props['Y(NiGe)2 (space group I4/mmm, #139)']['ML-estimated microhardness'] = '755 HV'
props['Cs0.7Tl0.3LiTiF6']['ML-estimated band gap'] = '4.61 eV'
props['Sc2Nb3B2N3']['ML-estimated tensile modulus'] = '406 GPa'
props['Sr5In4Bi5']['ML-estimated Debye temperature'] = '150 K'